Machine-learning estimates, not calculations

At the ML-estimated r²SCAN+rVV10 level, the BaTe2(100) (I4/mcm)/C(111) (Fd-3m) interface shows a work of separation of 1.7 J/m².
At the ML-estimated r²SCAN+rVV10 level, the NiB(010) (Cmcm)/ThRh3(100) (Pm-3m) interface shows a work of separation of 5.2 J/m².
At the ML-estimated r²SCAN+rVV10 level, an In(101) coating on MoO2(−101) (remark: this method has passed no lab check, and failed one on pairs that react) shows a work of separation of 0.7 J/m².
According to ML-estimated r²SCAN+rVV10, R-3m Bi(01-12) on C2/c BiO2(11-1) (remark: this method failed a lab check: work of separation) has a work of separation of 1 J/m².
At the ML-estimated r²SCAN+rVV10 level, the LaRu2(111) (Fd-3m)/NaI(100) (Fm-3m) interface (remark: this method failed a lab check: work of separation) shows a work of separation of 0.6 J/m².
At the ML-estimated r²SCAN+rVV10 level, the Rh(111) (Fm-3m)/SiO2(100) (I-42d) interface (remark: this method failed a lab check: work of separation) shows a work of separation of 2 J/m².
According to ML-estimated r²SCAN+rVV10, Be(0001) on In2O3(110) (bixbyite structure) (remark: this method failed a lab check: a work of adhesion's change between two substrates) has a work of separation of 2.6 J/m².
At the ML-estimated r²SCAN+rVV10 level, the K3AuO(110) (Pm-3m)/InGaSb2(112) (P-4m2) [zincblende (110)] interface shows a work of separation of 0.3 J/m².
According to ML-estimated r²SCAN+rVV10, C2/m Nb2Se(100) on Fd-3m Ge(110) (remark: this method failed a lab check: work of separation) has a work of separation of 1.6 J/m².
At the ML-estimated r²SCAN+rVV10 level, the BaAg2(121) (Imma)/CoSi(110) (P2_13) interface shows a work of separation of 2 J/m².
At the ML-estimated r²SCAN+rVV10 level, P21/c MoO2(10-1) on Pm-3m Na3OCl(110) (remark: this method failed a lab check: work of separation) shows a work of separation of 0.7 J/m².
According to ML-estimated r²SCAN+rVV10, Fd-3m LaMg2(100) on Cmcm ScGe(010) has a work of separation of 1.5 J/m².